ML estimates (not calculations)

compound & theory & remark & work of separation W$_{sep}$ [J m⁻²] \\
\hline
bilayer MnCl(OH)$_{2}$ & ML-r²SCAN+rVV10 & this method failed a lab check & 0.524 \\